Estimates for ideal, clean interfaces

{"compound": "In (110) grown on CaI₂ (0001)", "method": "ML-predicted r²SCAN+rVV10", "remark": "this method failed a lab check: work of separation", "work of separation [J/m²]": 0.2}
{"compound": "Nb₃Au (100) grown on Ti₅Si₃ (101̄0)", "method": "ML-predicted r²SCAN+rVV10", "work of separation [J/m²]": 4}
{"compound": "ZrTe₃ (101̄) grown on Cu₂S (100)", "method": "ML-predicted r²SCAN+rVV10", "remark": "this method failed a lab check: work of separation", "work of separation [J/m²]": 0.6}
{"compound": "interface between Li (110) and Ta-terminated ε-Fe2N-structured Ta₂N (101̄1)", "method": "ML-predicted r²SCAN+rVV10", "remark": "this method has passed no lab check, and failed one on pairs that react", "work of separation [J/m²]": 2.6}
{"compound": "CoPt (001) grown on TiSe (101̄0)", "method": "ML-predicted r²SCAN+rVV10", "work of separation [J/m²]": 2.8}
{"compound": "Pa (110) grown on SiGe (110)", "method": "ML-predicted r²SCAN+rVV10", "remark": "this method failed a lab check: work of separation", "work of separation [J/m²]": 3}
{"compound": "Pt₂Si (101) grown on ScTaO₄ (010)", "method": "ML-predicted r²SCAN+rVV10", "remark": "this method failed a lab check: work of separation", "work of separation [J/m²]": 0.7}
{"compound": "Sr (0001) grown on TiSi₂ (001) (Fddd)", "method": "ML-predicted r²SCAN+rVV10", "work of separation [J/m²]": 1.7}
{"compound": "TiAl (101) grown on Ca₃PN (110)", "method": "ML-predicted r²SCAN+rVV10", "remark": "this method failed a lab check: work of separation", "work of separation [J/m²]": 1.3}
{"compound": "LiPd (101̄1) grown on Rh (100)", "method": "ML-predicted r²SCAN+rVV10", "work of separation [J/m²]": 3.6}
{"compound": "Fm-3m TiC(100) on I4/mmm Pa(110)", "method": "ML-predicted r²SCAN+rVV10", "work of separation [J/m²]": 3.3}
{"compound": "Nb₃Si (110) grown on K₃As (0001)", "method": "ML-predicted r²SCAN+rVV10", "remark": "this method failed a lab check: work of separation", "work of separation [J/m²]": 1}
{"compound": "Cu₂ZnSnS₄ (001) grown on HoN (100)", "method": "ML-predicted r²SCAN+rVV10", "work of separation [J/m²]": 1.3}
{"compound": "HoTl (111) grown on Ta₃AlC₂ (0001)", "method": "ML-predicted r²SCAN+rVV10", "work of separation [J/m²]": 3.3}
{"compound": "BeSe (110) grown on MgSe₂ (110)", "method": "ML-predicted r²SCAN+rVV10", "work of separation [J/m²]": 0.5}
{"compound": "Im-3m Fe(110) on I4/mmm HfH2(101)", "method": "ML-predicted r²SCAN+rVV10", "work of separation [J/m²]": 3.5}